Surrogate-model predictions

TaO2 (101) (P42/mnm) grown on ThTe (111) (Pm-3m) / ML-predicted r2SCAN+rVV10 / work of separation: 2.4 J m⁻²
P-3m1 TiSe2(0001) on Fm-3m Rb2Se(111) / ML-predicted r2SCAN+rVV10 (remark: this method failed a lab check: work of separation) / work of separation: 0.3 J m⁻²
Pt (110) (Fm-3m) grown on Mg (0001) (P63/mmc) / ML-predicted r2SCAN+rVV10 / work of separation: 4.3 J m⁻²
Ni3Se2 (10-11) (R32) grown on Sr3P4 (100) (Fdd2) / ML-predicted r2SCAN+rVV10 (remark: this method failed a lab check: work of separation) / work of separation: 1.2 J m⁻²
NiSb (0001) (P63/mmc) grown on Tc (0001) (P63/mmc) / ML-predicted r2SCAN+rVV10 / work of separation: 3.6 J m⁻²
Pnma Ni2Si(001) on Fd-3m NdMg2(110) / ML-predicted r2SCAN+rVV10 / work of separation: 3.3 J m⁻²
Y2BiO2 (001) (I4/mmm) grown on HfRu (111) (Pm-3m) / ML-predicted r2SCAN+rVV10 / work of separation: 3.1 J m⁻²
MnSb (10-10) (P63/mmc) grown on BaSnO3 (100) (Pm-3m) / ML-predicted r2SCAN+rVV10 (remark: this method failed a lab check: work of separation) / work of separation: 1.1 J m⁻²
Zr2Si (001) (I4/mcm) grown on Co2AlSi2 (0001) (P-3m1) / ML-predicted r2SCAN+rVV10 / work of separation: 4.1 J m⁻²
CoSn2 (101) (I4/mcm) grown on NbRu (111) (P4/mmm) / ML-predicted r2SCAN+rVV10 / work of separation: 3.5 J m⁻²
HfSi (210) (Pnma) grown on LaBO3 (101) (Pnma) / ML-predicted r2SCAN+rVV10 (remark: this method failed a lab check: work of separation) / work of separation: 1.2 J m⁻²
CaCO3 (10-14) (R-3c) grown on MgSiN2 (010) (Pna21) / ML-predicted r2SCAN+rVV10 / work of separation: 1 J m⁻²
Pr2O2Se (0001) (P-3m1) grown on GdGaO3 (110) (Pnma) / ML-predicted r2SCAN+rVV10 / work of separation: 1.5 J m⁻²
Fm-3m Ag(100) on F-43m GaN(100) / ML-predicted r2SCAN+rVV10 (remark: this method failed a lab check: work of separation) / work of separation: 2.2 J m⁻²
F-43m TiPtGe(110) on Fm-3m CsF(110) / ML-predicted r2SCAN+rVV10 / work of separation: 1.5 J m⁻²
CoPt (100) (P4/mmm) grown on ScB2 (11-20) (P6/mmm) / ML-predicted r2SCAN+rVV10 / work of separation: 4.6 J m⁻²
Mo2N (101) (I41/amd) grown on LaP (100) (Fm-3m) / ML-predicted r2SCAN+rVV10 (remark: this method failed a lab check: work of separation) / work of separation: 3.1 J m⁻²
Pm-3m YZn(100) on P-421m BaS3(001) / ML-predicted r2SCAN+rVV10 (remark: this method failed a lab check: work of separation) / work of separation: 3.9 J m⁻²
Fm-3m NbN(100) on Pm-3m Cu3Au(111) / ML-predicted r2SCAN+rVV10 / work of separation: 2 J m⁻²
I4/mmm Pt2Si(101) on Pnma Pt3Ge2(100) / ML-predicted r2SCAN+rVV10 / work of separation: 3.2 J m⁻²
Co (10-11) (P63/mmc) grown on Rb2TeCl6 (100) (Fm-3m) / ML-predicted r2SCAN+rVV10 (remark: this method failed a lab check: work of separation) / work of separation: 0.5 J m⁻²
YB2 (10-11) (P6/mmm) grown on CdTe (100) (F-43m) / ML-predicted r2SCAN+rVV10 (remark: this method failed a lab check: work of separation) / work of separation: 1.3 J m⁻²
Ta (110) in contact with Si-terminated V3Si (111) / ML-predicted r2SCAN+rVV10 (remark: this method has passed no lab check, and failed one on pairs that react) / work of separation: 4.7 J m⁻²
HoTl (100) (Pm-3m) grown on HfRu (100) (Pm-3m) / ML-predicted r2SCAN+rVV10 / work of separation: 4 J m⁻²